Machine-learning estimates.

Calculations on Sc2ZrRh [Imm2, no. 44] with ML-r²SCAN yield a wavelength (dip in reflectance) of 441 nm. Calculations on Sr3ZrAu4 [Im-3m] with ML-r²SCAN yield a wavelength (dip in reflectance) of 450 nm. Calculations on Mg5In4Sb [P4/mmm] with ML-r²SCAN yield a wavelength (dip in reflectance) of 592 nm. Calculations on Mg3Sn3Pd6S8 [P3m1, no. 156] with ML-r²SCAN yield a wavelength (dip in reflectance) of 507 nm. Calculations on Nb12RhNi3 [Pmmm, no. 47] with ML-r²SCAN yield a wavelength (dip in reflectance) of 537 nm. Calculations on Sc4SnN2As [P-6m2, no. 187] with ML-r²SCAN yield a wavelength (dip in reflectance) of 520 nm. Calculations on RhGe5 [Cmmm, no. 65] with ML-r²SCAN yield a wavelength (dip in reflectance) of 536 nm. With ML-r²SCAN, we obtain for Ba4MgB3Ag6 [P2/m, no. 10] a wavelength (dip in reflectance) of 480 nm. Calculations on ScZn2Al [Ama2, no. 40] with ML-r²SCAN yield a wavelength (dip in reflectance) of 452 nm. Calculations on BaNi2Ta [Pmmn, no. 59] with ML-r²SCAN yield a wavelength (dip in reflectance) of 446 nm. With ML-r²SCAN, we obtain for Mg5Hf [C2/m, no. 12] a wavelength (dip in reflectance) of 610 nm. With ML-r²SCAN, we obtain for Al6Ag5Sn5 [P-4m2, no. 115] a wavelength (dip in reflectance) of 524 nm. Calculations on NbLi2Ag10 [P4/mmm, no. 123] with ML-r²SCAN yield a wavelength (dip in reflectance) of 514 nm. Calculations on Ti2NbAuN [Pmm2] with ML-r²SCAN yield a wavelength (dip in reflectance) of 522 nm. With ML-r²SCAN, we obtain for V5Cr [Cmmm, no. 65] a wavelength (dip in reflectance) of 488 nm. Calculations on ScIn4BiSeS [Amm2] with ML-r2SCAN+rVV10 yield a wavelength (dip in reflectance) of 493 nm.